Predictions of a model fitted to DFT for materials that may not exist (not calculations).

[ML-HSE06 + SOC] InP/Hg0.125Mg0.875S0.5625Se0.4375 on InP(001) (remark: this method failed a lab check): conduction band offset of the second layer with respect to the first layer = 0.40 eV